Surrogate-model predictions

Nb3Te(100) [Pm-3n] on Pt(100) [Fm-3m]
functional: ML-predicted r2SCAN+rVV10
W_sep: 5.4 J/m²

Pd2Si(10-10) [P-62m] on BaH2(011) [Pnma]
functional: ML-predicted r2SCAN+rVV10
remark: this method failed a lab check: work of separation
W_sep: 1.6 J/m²

CdS(10-10) [P63mc] on KHoS2(0001) [R-3m]
functional: ML-predicted r2SCAN+rVV10
W_sep: 0.4 J/m²

KPrO2(10-14) [R-3m] on ScAlN2(010) [Pmc21] [wurtzite (10-10)]
functional: ML-predicted r2SCAN+rVV10
W_sep: 1 J/m²

Ta2Si(211) [I4/mcm] on CaTe(100) [Fm-3m]
functional: ML-predicted r2SCAN+rVV10
remark: this method failed a lab check: work of separation
W_sep: 1.1 J/m²

Ba3SnO(100) [Pm-3m] on Au(100) [Fm-3m]
functional: ML-predicted r2SCAN+rVV10
W_sep: 2 J/m²

P63/mmc Pt2B(10-10) on Pm-3m TiRu(110)
functional: ML-predicted r2SCAN+rVV10
W_sep: 4.8 J/m²

Im-3m W(100) on R-3m MoB2(10-14)
functional: ML-predicted r2SCAN+rVV10
W_sep: 5 J/m²